Surrogate-model predictions for known or invented materials (not simulated directly).

## SiO<sub>2</sub>(101) (I-42d) with a CdBr<sub>2</sub>(0001) [4H polytype] overlayer
ML-r2SCAN+rVV10 with HSE06 band edges results
valence band discontinuity ΔE<sub>v</sub> (positive if higher in CdBr<sub>2</sub>): 2.00 eV

## Hf<sub>0.7</sub>Al<sub>0.3</sub>O<sub>1.85</sub> on top of WS<sub>2</sub> monolayer
ML-r2SCAN with hybrid band edges results
remark: a learned potential made the glass; this method failed a lab check
conduction band discontinuity ΔE<sub>c</sub> (positive if higher in Hf<sub>0.7</sub>Al<sub>0.3</sub>O<sub>1.85</sub>): 1.96 eV

## Sc2Hf3N4 [R3m]
ML-DFT (r2SCAN) results
modulus of rigidity: 139 GPa

## ScAl<sub>3</sub>–3C-SiC(001) interface
ML-r2SCAN with HSE06 band edges results
remark: this method failed a lab check
n-SBH: 0.35 eV

## trilithium hexafluorogallate [Pna2<sub>1</sub>, #33]
ML-hybrid DFT (HSE06) results
predicted bandgap: 9.46 eV

## Mg2SiO4 [Pbam], (201) surface
ML-DFT (r2SCAN) results
IP: 5.84 eV

## Ag<sub>2</sub>Ca<sub>2</sub>Sb (061) surface [Cmmm, #65]
ML-r2SCAN+rVV10 results
E<sub>vac</sub> − E<sub>F</sub>: 3.36 eV

## WO<sub>2</sub>(111) covered by Tl(0001)
ML-r2SCAN+rVV10 results
remark: this method failed a lab check
ideal work of separation (W<sub>sep</sub>): 0.85 J/m²

## P<sub>3</sub>SSc<sub>6</sub>Se<sub>2</sub> [C2/m, #12]
ML-DFT (r2SCAN) results
plasma frequency ω<sub>p</sub>: 4.09 eV

## amorphous Al<sub>17.4</sub>P<sub>16.1</sub>O<sub>66.4</sub>
ML-DFT (r2SCAN) results
remark: a learned potential made the glass
total dielectric constant (electronic + ionic): 5.15

## Dy6Ni2Si [Immm]
ML-DFT (r2SCAN) results
remark: 4f levels left out
predicted bandgap: 0.00 eV

## Ir<sub>5</sub>Rh (151) surface [Cmmm, #65]
ML-DFT (r2SCAN) results
γ<sub>surf</sub>: 2.91 J/m²

## Ag<sub>4</sub>AlMg<sub>3</sub>Pd<sub>4</sub>Zn (11-20) surface [R3m, #160]
ML-r2SCAN+rVV10 results
γ<sub>surf</sub>: 1.32 J/m²

## ZrNi<sub>3</sub>–InAlAs<sub>2</sub>(001) interface
ML-r2SCAN with HSE06 band edges results
remark: this method failed a lab check
n-SBH: 0.50 eV

## Hf<sub>5</sub>Si<sub>3</sub>–Si(111) interface, with As segregation
ML-r2SCAN with HSE06 band edges results
remark: this method failed a lab check
n-SBH: 0.40 eV

## Ag<sub>2</sub>Ca<sub>6</sub>N [P2<sub>1</sub>/c, #14]
ML-DFT (r2SCAN) results
bulk modulus: 31.8 GPa

## KBr(110) covered by Sr(111)
ML-r2SCAN+rVV10 with HSE06 band edges results
n-SBH: 0.75 eV

## BaHf<sub>4</sub>O<sub>9</sub> [P-6c2, #188], interstitial Ba diffusion, ion charge: 2, path: the easiest
ML-r2SCAN on a learned potential's paths results
migration energy barrier: 2.54 eV

## Ga<sub>5</sub>Ni<sub>3</sub>Zr<sub>2</sub> [Cmc2<sub>1</sub>, #36]
ML-DFT (r2SCAN) results
bulk resistivity at room temperature: 44.0 μΩ cm

## Se<sub>4</sub>Tl<sub>2</sub>W [Pnma, #62]
ML-DFT (r2SCAN) results
remark: without LO-TO splitting
ω<sub>max</sub>(Γ): 322 cm^-1

## copper germanium sulphide [Imm2, #44]
ML-DFT (r2SCAN) results
remark: without LO-TO splitting
ω<sub>max</sub>(Γ): 392 cm^-1

## GeSeCl2 [Pnna]
ML-r2SCAN+rVV10 results
m<sub>h</sub>: 2.80 m_0

## wolfram [Pm-3n, #223], dilute solid solution of manganese
ML-DFT (r2SCAN) results
enthalpy of dissolution of the solute from its elemental form: 0.48 eV

## TbTiTaN4 [Pnma]
ML-DFT (r2SCAN) results
remark: without LO-TO splitting
ω<sub>max</sub>(Γ): 844 cm^-1